Properties predicted by machine learning for known or invented materials:

ML-r2SCAN+rVV10 predicts that a tetragonal CoSn2(101)/cubic MgS(100) junction (remark: this method failed a lab check) has a W_sep of 0.42 J m-2. ML-r2SCAN gives La3ScMnAsAu4 (Pnma) a bulk elastic modulus of 79 GPa. ML-r2SCAN, quasi-harmonic to first order predicts that orthorhombic magnesium zirconium oxide MgZr2O5 (Cmcm, No. 63) has a r²SCAN orientation-averaged coefficient of linear thermal expansion at 300 K of 5.7 10⁻⁶/K. ML-r2SCAN and r2SCAN+rVV10 predicts that Ba3Ag2Se4 (C2/m) has an ε(0) of 14.0.